Calculated results with some random noise added

1. θ-Al2O3, single O vacancy directly beside one N atom in place of a host O atom: approximate HSE06 (remark: a lower state of N_O–v_O(+2) may be missing) +3/+2 thermodynamic level (from VBM) -0.01 eV